formula  symmetry  case  method  remark  result
Rb2PbIn2O6  C2/m, no. 12  -  ML-DFT-r2SCAN  -  effective mass of electrons 0.40 m0
Ca5SeO4  C2/m  Cu on Ca's site  ML-DD-RSH-CAM  further charges may be stable  acceptor ionization energy (-/0) 2.70 eV